* CaNa2Ga (Cmce): ML-DFT (r2SCAN) elastic stiffness C13 9 GPa
* CaV₆Ge₆ (Amm2): ML-DFT (r2SCAN) elastic stiffness C13 62 GPa
* TaV₂InC₂ (I4mm): ML-DFT (r2SCAN) elastic stiffness C13 94 GPa
* La₂MnPd₃As₄ (P4̄m2): ML-DFT (r2SCAN) elastic stiffness C13 87 GPa
* TiV₁₄Cr (Cmmm): ML-DFT (r2SCAN) elastic stiffness C13 115 GPa
* Ir₅Al₃ (P4/mmm): ML-DFT (r2SCAN) elastic stiffness C13 207 GPa
* Dy5Zr6SiAu3S17 (C2/m): ML-DFT (r2SCAN) elastic stiffness C13 43 GPa
* HfZr₂CoPt₂Si₃ (Amm2): ML-DFT (r2SCAN) elastic stiffness C13 133 GPa